compound & symmetry & functional & bulk modulus divided by modulus of rigidity \\
\hline
Ba2Pd6GaSb & R-3m & ML-DFT-r2SCAN & 3.79 \\
Ca6AlN5 & P63/mcm & ML-DFT-r2SCAN & 2.33 \\
Bi1 In1 O1 S2 & P1̄, #2 & ML-r2SCAN+rVV10 & 1.89 \\
S8 Sc4 Si1 & Pnnm, #58 & ML-r2SCAN+rVV10 & 2.02 \\